Estimated by a model fitted to DFT

Ir (111) on TaN-ended Ta₂N (112̄1) (ε-Fe2N structure) / ML-r²SCAN+rVV10 (remark: this method has passed no lab check, and failed one on pairs that react) / reversible work per unit area to separate the interface into two free surfaces: 5.25 J/m^2
film of Na (100) (Im3̄m) on PtGe (011) (Pnma) / ML-r²SCAN+rVV10 / work per unit area to separate the interface into two free surfaces: 1.55 J/m^2
film of TiSi₂ (010) (Fddd) on ScN (100) (Fm3̄m) / ML-r²SCAN+rVV10 (remark: this method failed a lab check: work of separation) / work per unit area to separate the interface into two free surfaces: 1.16 J/m^2
Pm-3m VIr3(110) on P63/mmc LiO(11-20) / ML-r²SCAN+rVV10 (remark: this method failed a lab check: work of separation) / work per unit area to separate the interface into two free surfaces: 4.65 J/m^2
film of Hf (0001) (P6₃/mmc) on GaP (110) (F4̄3m) / ML-r²SCAN+rVV10 (remark: this method failed a lab check: work of separation) / work per unit area to separate the interface into two free surfaces: 2.83 J/m^2
F-43m GaN(111)A on P-3m1 MgO2H2(0001) / ML-r²SCAN+rVV10 / work per unit area to separate the interface into two free surfaces: 0.51 J/m^2
film of BaHBr (001) (P4/nmm) on MgSb₂O₆ (100) (P4₂/mnm) / ML-r²SCAN+rVV10 / work per unit area to separate the interface into two free surfaces: 0.75 J/m^2
film of AlAs (110) (F4̄3m) on CaH₂ (011) (Pnma) / ML-r²SCAN+rVV10 / work per unit area to separate the interface into two free surfaces: 1.27 J/m^2
film of WC (101̄1) (P6̄m2) on Ru (0001) (P6₃/mmc) / ML-r²SCAN+rVV10 / work per unit area to separate the interface into two free surfaces: 4.92 J/m^2
film of GdInO₃ (112̄0) (P6₃cm) on CaTa₄O₁₁ (112̄0) (P6₃22) / ML-r²SCAN+rVV10 / work per unit area to separate the interface into two free surfaces: 2.59 J/m^2
film of VIr₃ (100) (Pm3̄m) on TiB₂ (101̄2) (P6/mmm) / ML-r²SCAN+rVV10 / work per unit area to separate the interface into two free surfaces: 5.45 J/m^2
Pm-3m SrMg(110) on Pbam Ca2SnO4(010) / ML-r²SCAN+rVV10 (remark: this method failed a lab check: work of separation) / work per unit area to separate the interface into two free surfaces: 2.67 J/m^2
film of LaNi₂ (111) (Fd3̄m) on Tl (0001) (P6₃/mmc) / ML-r²SCAN+rVV10 / work per unit area to separate the interface into two free surfaces: 1.66 J/m^2
film of Sb (0001) (R3̄m) on Ti₆O (0001) (P3̄1c) / ML-r²SCAN+rVV10 / work per unit area to separate the interface into two free surfaces: 1.94 J/m^2
film of NbB₂ (0001) (P6/mmm) on MgB₂ (101̄0) (P6/mmm) / ML-r²SCAN+rVV10 / work per unit area to separate the interface into two free surfaces: 5.67 J/m^2
film of Cd (0001) (P6₃/mmc) on V₂C (010) (Pbcn) / ML-r²SCAN+rVV10 / work per unit area to separate the interface into two free surfaces: 2.17 J/m^2
Fm-3m Ag(111) on R-3 ZnTiO3(0001) / ML-r²SCAN+rVV10 (remark: this method failed a lab check: work of separation) / work per unit area to separate the interface into two free surfaces: 1.1 J/m^2
film of BaAg₅ (0001) (P6/mmm) on Zr (101̄1) (P6₃/mmc) / ML-r²SCAN+rVV10 / work per unit area to separate the interface into two free surfaces: 2.68 J/m^2
P63/mmc ZrNi3(0001) on P4/nmm BiOCl(001) / ML-r²SCAN+rVV10 (remark: this method failed a lab check: work of separation) / work per unit area to separate the interface into two free surfaces: 0.79 J/m^2
film of Co₂FeAl (100) (Fm3̄m) on ZrCl₂ (0001) (R3m) / ML-r²SCAN+rVV10 (remark: this method failed a lab check: work of separation) / work per unit area to separate the interface into two free surfaces: 0.68 J/m^2
film of Cr₅B₃ (112) (I4/mcm) on MoP (101̄0) (P6̄m2) / ML-r²SCAN+rVV10 / work per unit area to separate the interface into two free surfaces: 4.12 J/m^2
film of NiB (010) (Cmcm) on RbBr (100) (Fm3̄m) / ML-r²SCAN+rVV10 (remark: this method failed a lab check: work of separation) / work per unit area to separate the interface into two free surfaces: 0.37 J/m^2
P4/nmm InBi(001) on R-3m Pt2Te3(0001) / ML-r²SCAN+rVV10 / work per unit area to separate the interface into two free surfaces: 0.36 J/m^2
film of TiC (100) (Fm3̄m) on WN (101̄0) (P6̄m2) / ML-r²SCAN+rVV10 / work per unit area to separate the interface into two free surfaces: 0.96 J/m^2
P21/c MoO2(010) on Fm-3m PaAs(100) / ML-r²SCAN+rVV10 / work per unit area to separate the interface into two free surfaces: 2.27 J/m^2
P-6m2 ZrTe(10-11) on I4/mmm In(101) / ML-r²SCAN+rVV10 / work per unit area to separate the interface into two free surfaces: 1.71 J/m^2
film of Fe₃Si (110) (Fm3̄m) on CsPbBr₃ (010) (Pnma) / ML-r²SCAN+rVV10 (remark: this method failed a lab check: work of separation) / work per unit area to separate the interface into two free surfaces: 0.92 J/m^2
Fd-3m LaMg2(100) on I4/mcm Ba3TiS5(001) / ML-r²SCAN+rVV10 (remark: this method failed a lab check: work of separation) / work per unit area to separate the interface into two free surfaces: 1.02 J/m^2
film of CoSi₂ (110) (Fm3̄m) on La₂O₂S (011̄1) (P3̄m1) / ML-r²SCAN+rVV10 (remark: this method failed a lab check: work of separation) / work per unit area to separate the interface into two free surfaces: 1.06 J/m^2
film of WTe₂ (001) (Pmn2₁) on Y₂BiO₂ (101) (I4/mmm) / ML-r²SCAN+rVV10 / work per unit area to separate the interface into two free surfaces: 0.67 J/m^2
film of Ni₃Ge (111) (Pm3̄m) on MoSe₂ (0001) (P6₃/mmc) / ML-r²SCAN+rVV10 (remark: this method failed a lab check: work of separation) / work per unit area to separate the interface into two free surfaces: 1 J/m^2
film of ZrW₂ (110) (Fd3̄m) on YAlO₃ (100) (Pnma) / ML-r²SCAN+rVV10 (remark: this method failed a lab check: work of separation) / work per unit area to separate the interface into two free surfaces: 2.46 J/m^2